According to ML-r²SCAN with hybrid band edges, a-Sb$_{0.9}$Sr$_{0.1}$O$_{2.35}$ deposited on Ge (remark: a learned potential made the glass; this method failed a lab check) has a conduction band discontinuity (Sb$_{0.9}$Sr$_{0.1}$O$_{2.35}$ minus Ge) of 0.00 eV.
According to ML-r²SCAN, Zr$_3$Hg$_4$Al$_2$ in C2/m has an enthalpy of formation of -0.28 eV atom⁻¹.
At the ML-r²SCAN level, the neutral O vacancy in C$_8$H$_7$NO$_6$ in P2$_1$/m (at the O-rich extreme) shows an E$_f$ of 2.41 eV.
At the ML model of a dielectric-dependent hybrid + SOC level, the interface of BaTiO$_3$ with LaInO$_3$ on PbHfO$_3$(001) (remark: this method failed a lab check) shows a barrier height for electrons going from BaTiO$_3$ to LaInO$_3$ of 1.52 eV.
According to an ML model of a dielectric-dependent hybrid + SOC, the interface of β-(Al$_x$Ga$_{1-x}$)$_2$O$_3$ (x = 0.75) with β-AlGaO$_3$ on β-Al$_{0.25}$Ga$_{1.75}$O$_3$(001) (remark: this method failed a lab check) has a barrier height for electrons going from β-Al$_{1.5}$Ga$_{0.5}$O$_3$ to β-AlGaO$_3$ of -0.39 eV.
At the ML-r²SCAN+rVV10 level, PtV$_2$S$_6$ in C2/m shows an enthalpy of formation of -0.78 eV atom⁻¹.
According to ML-r²SCAN+rVV10, a Ni$_3$N(0001)/Ag$_2$ZnSnS$_4$(001) junction (remark: this method failed a lab check) has a work of separation (WoS) of 1.79 J/m2.
According to an ML model of the study of adsorption in HSE06+D4 (starting from r²SCAN's structures), the (113) facet of WMoPd$_4$ in P4/mmm has an oxygen adsorption energy E$_{ads}$ at the HSE06-D4 level of -1.37 eV.
At the ML-r²SCAN+rVV10 level, a MgPd(100)/ferroelectric orthorhombic ZrO$_2$(100) junction (remark: this method failed a lab check) shows a work of separation (WoS) of 1.37 J/m2.
At the ML-HSE level, In4(Te4O10)(SO4)4 in P-1 shows a predicted bandgap of 5.11 eV.
At the ML-HSE06 + SOC level, the interface of InAs$_{1-x}$Sb$_x$ (x = 0.125) with Al$_{0.125}$Ga$_{0.875}$As$_{0.625}$P$_{0.375}$ on InP(001) (remark: this method failed a lab check) shows a barrier height for holes going from InAs$_{0.875}$Sb$_{0.125}$ to Al$_{0.125}$Ga$_{0.875}$As$_{0.625}$P$_{0.375}$ of 0.30 eV.
According to ML-r²SCAN+rVV10, Cd(0001) on an ε-TaN-structured TaN(11$\bar{2}$0) substrate (remark: this method failed a lab check) has an interfacial cleavage energy of 0.96 J/m2.
According to ML-r²SCAN+U, the (131) facet of Mg$_2$CoV$_2$O$_8$ in Cmce has a valence band maximum below the vacuum level of 7.01 eV.
At the ML-r²SCAN with HSE06 band edges level, the Y$_5$Ge$_3$/BP(001) contact (remark: this method failed a lab check) shows an electron Schottky barrier of 0.85 eV.
According to ML-r²SCAN, RhIr$_5$Ga$_6$ in Cmmm has a ħω_p of 4.85 eV.
According to ML-r²SCAN+rVV10, a HgI$_2$(001)/trigonal GeO$_2$(10$\bar{1}$1) junction (remark: this method failed a lab check) has a work of separation (WoS) of 0.38 J/m2.
At the ML-r²SCAN+rVV10 level, a-Al-Ta-O (cation ratio Al:Ta = 71:29) (remark: a learned potential made the glass) shows a Young's modulus of 134 GPa.
At the ML-r²SCAN+rVV10 with HSE06 band edges level, Pd(001) on YVO4(110) (zircon structure) shows an electron Schottky barrier of 0.73 eV.
According to ML-r²SCAN+U+rVV10, V$_3$In$_2$F$_8$ in C2/m has an electron band mass of 1.00 m0.
At the ML-r²SCAN level, the HfGe/InGaAs$_2$(110) contact shows an interface energy E$_{int}$ of 0.65 J/m2.
At the ML-r²SCAN+rVV10 level, CsCaAsS$_4$ in Pnma (temperature: 300 K) shows a lattice thermal conductivity κ$_l$ in the absence of isotopic disorder of 0.77 W/(m·K).
At the ML-r²SCAN level, SrCaPd4In2 in P-6m2 shows an enthalpy of formation of -0.68 eV atom⁻¹.
At the ML-r²SCAN level, Ti3RhN in Pm-3m shows a ħω_p of 3.29 eV.
At the ML-r²SCAN level, EuAl$_4$Bi$_3$S$_9$O$_3$ in P$\bar{3}$1m (temperature: 300 K) shows a lattice thermal conductivity κ$_l$ in the absence of isotopic disorder of 2.12 W/(m·K).